These calculated values have been blurred a little, so none is exact

| Crystal | Space group | System | Theory | Remark | Result |
|---|---|---|---|---|---|
| monoclinic HfO2 | - | Sn_Hf-Zr_Hf complex | approximate HSE06 | - | binding energy for E_F pinned at the host's own trapped hole's level -0.34 eV |
| c-BN | - | single Si atom replacing B next to substitutional Si on the B site | approximate HSE06 | - | binding energy (positive if they attract) (Si_B(-1) + Si_B(+1) → Si_B–Si_B(0)) 2.41 eV |
| silicon | - | substitutional Bi on the Si site adjacent to the Ge-on-Si substitution | approximate HSE06 | - | E_B (neutral) -0.28 eV |
| wurtzite GaN | P63mc | single Mn atom replacing Ga with Si at a site normally held by Ga as its nearest neighbour | approximate HSE06 | - | complex binding energy for total charge +1 0.35 eV |
| periclase (MgO) | - | Sc_Mg substitutional defect as a nearest neighbour of substitutional F on the O site | approximate HSE06 | - | energy gain upon F_O(+1) + Sc_Mg(0) + e⁻ → F_O–Sc_Mg(0) 0.34 eV |
| quartz (SiO2) | P3221 | Mg_Si substitution | approximate HSE06 | - | ε(-1/-2) − E_V 3.14 eV |
| α-Al2O3 | R-3c | single C atom replacing O next to the Hf-on-Al substitution | approximate HSE06 | - | complex binding energy for total charge -1 1.62 eV |
| In0.5Ga0.5As, with In and Ga in alternate (001) planes (the real alloy is mostly random) | - | vacancy of As next to a vacancy of In | approximate HSE06 | v_In can rearrange into a lower defect | binding energy associated with v_As(+1) + v_In(0) → v_As–v_In(+1) 2.03 eV |
| HfSiO4 | I41/amd | complex of a P atom occupying a Si site and a vacant O site | approximate HSE06 | some electrons of P_Si(-5) may be the host's own; P_Si(-5) may not be converged; some electrons of v_O(-3) may be the host's own | equilibrium binding energy at the conduction band's bottom -0.67 eV |
| YF3 | Pnma | P interstitial [+5], orthorhombic | approximate r2SCAN | 1 of the search's elastic bands or relaxations gave no result, which could hide a lower path | hopping barrier for long-range diffusion (along [0 1 0]) 2.59 eV |
| C | - | Cr_int in the 0 charge state, diamond-cubic | approximate r2SCAN | At the highest saddle the closed shell isn't the lowest electronic state | migration enthalpy (in all three dimensions) 3.28 eV |
| germanium | - | Sn replacing a Ge atom beside In at a Ge site | approximate HSE06 | - | binding energy (positive if they attract) (between neutral defects) -0.37 eV |
| 4H-SiC | - | Si-site Be next to Si-site vanadium | approximate DFT-HSE06 | - | E_bind (neutral defects, energy cost of separating the pair) 1.7 eV |
| HfZrO4 | Pc | Ga_Hf-Ta_Hf pair, an ordered alloy | approximate HSE06 | - | energy released by the reaction Ga_Hf(0) + Ta_Hf(+1) → Ga_Hf–Ta_Hf(+1) -0.16 eV |
| monoclinic ZrO2 | - | vacancy of Zr next to interstitial H | approximate HSE06 | the host may rearrange around v_Zr–H_i(0); the host may rearrange around v_Zr(0); v_Zr can rearrange into a lower defect | binding energy, neutral complex from neutral partners 4.84 eV |
| wurtzite ZnO | - | one Al atom in place of a host Zn atom with Ag occupying one Zn site as its nearest neighbour | approximate HSE06 | - | transition level for +1/0 relative to the VBM 0.89 eV |
| zinc-blende CdTe | - | complex of As substituting for Te and Ag at a site normally held by Cd at nearest-neighbour separation | approximate HSE06 | - | equilibrium binding energy at mid-gap -0.11 eV |